Task: estimate the ML-r2SCAN result for a neutral O vacancy in Ca2HfTiO6 (P21/c) (O-rich).
Answer: E_f 6.62 eV